CoNi3 in P63/mmc
functional: ML-r²SCAN
free-carrier plasma frequency: 6.32 eV

strontium hafnate/Ba0.5Sr0.5TiO3 heterojunction, (001) orientation, at the in-plane lattice constant of YLuO3
functional: an ML model of a dielectric-dependent hybrid with spin–orbit coupling
remark: this method failed a lab check
hole barrier from SrHfO3 into Ba0.5Sr0.5TiO3: -0.88 eV

HgB2SnSb4 in I-42m
functional: ML-HSE
estimated band gap E_g: 0.00 eV

YZnAsO in P4/nmm, substitutional P on the As site, in the growth limit that most favours this defect
functional: ML-r²SCAN with HSE06 band edges
remark: further charges may be stable
E_form (E_F at midgap): 0.14 eV

RbYHfGeSe6 in P2221
functional: ML-r²SCAN
bulk elastic modulus: 21.4 GPa

amorphous As41S54Te5
functional: ML-r²SCAN+rVV10
remark: a learned potential made the glass
formation energy per atom (E_form): -0.04 eV atom⁻¹

amorphous Si84Sr10Al6 oxide
functional: ML-r²SCAN+rVV10
remark: a learned potential made the glass
Young's modulus (Y): 66 GPa

Na2ThCl6 in R-3
functional: ML-r²SCAN+rVV10
E_f: -2.37 eV atom⁻¹

Sr5Pt2Au in I4/mcm
functional: ML-r²SCAN
E_f: -0.74 eV atom⁻¹

AlGaAs2 covered by samarium oxide
functional: ML-r²SCAN with hybrid band edges
remark: a learned potential made the glass; this method failed a lab check; 4f levels left out
electron barrier height: 0.91 eV

SrMgS2 in R-3m
functional: ML-r²SCAN
low-frequency dielectric constant: 14.5

SrRu on a hafnium oxide substrate
functional: ML-r²SCAN
remark: a learned potential made the glass
work of adhesion W_ad for rigid separation: 2.32 J/m^2